Machine-learning estimates, not calculations

## Pt(111) deposited on Ag2SeO4(111)
estimated r2SCAN+rVV10 results
remark: this method failed a lab check: work of separation
work of separation (WoS): 1.25 J/m²

## CuSe2(001) deposited on CsCuO(110)
estimated r2SCAN+rVV10 results
remark: this method failed a lab check: work of separation
work of separation (WoS): 0.5 J/m²

## tetragonal MoO2(100) deposited on WC(11-20)
estimated r2SCAN+rVV10 results
work of separation (WoS): 4.11 J/m²

## Pm-3m NiAl(110) on R-3m Sr2NI(10-14)
estimated r2SCAN+rVV10 results
remark: this method failed a lab check: work of separation
work of separation (WoS): 1.13 J/m²

## I4/m Nb5Se4(110) on Im-3m Li(100)
estimated r2SCAN+rVV10 results
work of separation (WoS): 1.29 J/m²

## IrGe(001) deposited on Sm(0001)
estimated r2SCAN+rVV10 results
work of separation (WoS): 3.6 J/m²

## P-6m2 MoP(10-11) on Pnnm CaCl2(100)
estimated r2SCAN+rVV10 results
remark: this method failed a lab check: work of separation
work of separation (WoS): 0.8 J/m²

## Cu3Sn(100) deposited on Pd3Sn(111)
estimated r2SCAN+rVV10 results
work of separation (WoS): 2.89 J/m²

## Zr2Ni(101) deposited on RbHoSe2(10-11)
estimated r2SCAN+rVV10 results
remark: this method failed a lab check: work of separation
work of separation (WoS): 1.24 J/m²

## YbHg(110) deposited on VN(100)
estimated r2SCAN+rVV10 results
work of separation (WoS): 1.71 J/m²

## rhombohedral Al2O3(0001) deposited on KTbS2(0001)
estimated r2SCAN+rVV10 results
work of separation (WoS): 0.67 J/m²

## Cmcm SrSn(010) on P63mc ZnO(10-10)
estimated r2SCAN+rVV10 results
remark: this method failed a lab check: work of separation
work of separation (WoS): 1.68 J/m²

## Pnma PdGe(011) on P6/mmm SrPd5(10-10)
estimated r2SCAN+rVV10 results
work of separation (WoS): 3.38 J/m²

## FeNi(100) deposited on Pt2Si(100)
estimated r2SCAN+rVV10 results
work of separation (WoS): 3.49 J/m²

## Pb2OClF(010) deposited on LaYO3(100)
estimated r2SCAN+rVV10 results
work of separation (WoS): 0.62 J/m²

## AlB2(10-11) deposited on Mg3P2(110)
estimated r2SCAN+rVV10 results
remark: this method failed a lab check: work of separation
work of separation (WoS): 1.35 J/m²